Output of a DFT surrogate for materials that may not exist (not calculations):

a-Nb$_{0.46}$Al$_{0.36}$Sn$_{0.14}$Ga$_{0.04}$O$_{2.03}$ was studied in ML-r2SCAN+rVV10 (remark: a learned potential made the glass), where its mass density equals 4.48 g/cm³.
a-La$_{0.28}$Se$_{0.42}$S$_{0.3}$ was studied in ML-r2SCAN+rVV10 (remark: a learned potential made the glass), where its mass density equals 5.17 g/cm³.
a-Zn$_{0.43}$Sn$_{0.37}$Si$_{0.2}$O$_{1.57}$ was studied in ML-r2SCAN+rVV10 (remark: a learned potential made the glass), where its mass density equals 5.35 g/cm³.
Within ML-r2SCAN+rVV10, a-As–Te (25 at.% As and 75 at.% Te) (remark: a learned potential made the glass) is found to have a mass density of 5.53 g/cm³.
Within ML-r2SCAN+rVV10, a-SiPO$_x$N$_y$ (Si:P = 95:5, O:N = 60:40) (remark: a learned potential made the glass) is found to have a mass density of 2.62 g/cm³.
Within ML-r2SCAN+rVV10, a-Sb$_{0.13}$Se$_{0.76}$S$_{0.11}$ (remark: a learned potential made the glass) is found to have a mass density of 4.34 g/cm³.
amorphous Ta73Mo13In8Si6 oxynitride with 38% N was studied in ML-r2SCAN+rVV10 (remark: a learned potential made the glass), where its mass density equals 7.86 g/cm³.
amorphous Ba68Zr32 oxide was studied in ML-r2SCAN+rVV10 (remark: a learned potential made the glass), where its mass density equals 5.34 g/cm³.
Within ML-r2SCAN, amorphous Co47Hf37Mo16 (remark: a learned potential made the glass) is found to have a mass density of 12.00 g/cm³.
Within ML-r2SCAN+rVV10, a-Nb$_{0.42}$Zr$_{0.4}$B$_{0.18}$O$_{2.12}$ (remark: a learned potential made the glass) is found to have a mass density of 4.56 g/cm³.
Within ML-r2SCAN, a-Ni–Si (30 at.% Ni and 70 at.% Si) (remark: a learned potential made the glass) is found to have a mass density of 4.61 g/cm³.
amorphous 76.2SiO2-18ZrO2-3.7Al2O3-2.1La2O3 (mol%) was studied in ML-r2SCAN+rVV10 (remark: a learned potential made the glass), where its mass density equals 2.91 g/cm³.